Estimates for ideal, clean interfaces

ML-predicted r2SCAN+rVV10 predicts that KF (100) with a LaBi (100) overlayer (remark: this method failed a lab check: work of separation) has a work of separation W_sep of 0.37 J m-2. ML-predicted r2SCAN+rVV10 predicts that monoclinic BiVO4 (010) with a Hf3Si2 (100) overlayer (remark: this method failed a lab check: work of separation) has a work of separation W_sep of 2.89 J m-2. ML-predicted r2SCAN+rVV10 predicts that ZnGa2O4 (100) with a Ba2MgWO6 (100) overlayer has a work of separation W_sep of 1.96 J m-2. ML-predicted r2SCAN+rVV10 gives P63/mmc Ru(0001) on P42/mnm Ti2N(111) a work of separation W_sep of 4.8 J m-2. ML-predicted r2SCAN+rVV10 gives KLaO2 (10-14) with a LaRh2 (100) overlayer (remark: this method failed a lab check: work of separation) a work of separation W_sep of 1.38 J m-2. ML-predicted r2SCAN+rVV10 gives Im-3m K(110) on P63/mmc Tb(10-11) a work of separation W_sep of 0.47 J m-2. ML-predicted r2SCAN+rVV10 gives Ca3Ti2O7 (100) with a NbAu2 (11-20) overlayer (remark: this method failed a lab check: work of separation) a work of separation W_sep of 1.54 J m-2. ML-predicted r2SCAN+rVV10 gives Hf(0001) on TiSi2(001) (C54 structure) (remark: this method has passed no lab check, and failed one on pairs that react) a work of separation W_sep of 3.93 J m-2.